At the ML-r2SCAN+U level, triclinic LuBi11W4Te4O42 (P1, #1) shows a net magnetic moment μ of 0.000 μB/atom.